non-crystalline Sb12Se88 | ML-r2SCAN+D3 (remark: a learned potential made the glass) | formation energy 0.04 eV/atom
Na4HfSe4 (space group P42/nmc) | ML-r2SCAN+rVV10 | predicted band gap 3.24 eV
Pt2Ni (space group Cmcm) | ML-DFT-r2SCAN | plasma frequency 5.27 eV
GaAs/In0.125Ga0.875As0.5625Sb0.4375 on AlAs0.5625P0.4375(110) | ML-HSE06 + spin-orbit coupling (remark: this method failed a lab check) | electron barrier from the first layer into the second -0.22 eV
Ru6FeZn2 (space group I4/mcm) | ML-DFT-HSE06 | predicted band gap 0.00 eV
Bi3Sm5 (space group P63/mcm), (0001)-oriented surface | ML-RPBE | adsorption energy of O by RPBE -3.14 eV
Pd2Ga on H-terminated diamond(111) | ML-r2SCAN with HSE06 band edges (remark: this method failed a lab check) | electron barrier 4.77 eV
Ba4ThP4 (space group I41/amd), neutral P vacancy, P-rich | ML-DFT-r2SCAN | formation energy 2.99 eV